| Compound | Space group | Functional | me* [mₑ] |
|---|---|---|---|
| NaLiTe | Pnma, orthorhombic | ML-r²SCAN, over all directions | 0.260 |